crystal & functional & remark & W$_{sep}$ [J/m²] \\
\hline
rhodium(111) deposited on V-terminated trivanadium silicide (111) (A15 structure) & ML-r2SCAN+rVV10 & this method failed a lab check & 5.22 \\
Pt$_{3}$Sn(111) deposited on dimolybdenum carbide (110) (ζ-Fe2N structure) & ML-r2SCAN+rVV10 & this method failed a lab check & 3.82 \\
bismuth(0001) deposited on vanadium nitride (001) (rock salt structure) & ML-r2SCAN+rVV10 & this method failed a lab check & 0.62 \\
NiAl(110) on Ta2B(101) (CuAl2 structure) & ML-r2SCAN+rVV10 & this method failed a lab check & 3.88 \\